Estimates from a network trained on simulations for materials that may not exist (not calculations)

When BeIn2Se4 [R-3m] is calculated with ML-r2SCAN and r2SCAN+rVV10, the clamped-ion dielectric permittivity ε(∞) is 6.72.